According to ML-r2SCAN, Ni2ZrMgC in No. 123 has an unscreened plasma frequency of 3.61 eV.
At the ML-r2SCAN+rVV10 with HSE06 band edges level, LiBr(100) on a ZrCoBi(100) substrate shows a valence band offset of LiBr with respect to ZrCoBi of -3.62 eV.